Machine-learning estimates, not calculations

We ran surrogate HSE06 on a chromium atom at an interstitial site beside carbon on the hafnium site in HfO2 [Pca21] and found that its binding energy for C_Hf(-2) + Cr_i(0) → C_Hf–Cr_i(-2) is 2.61 eV.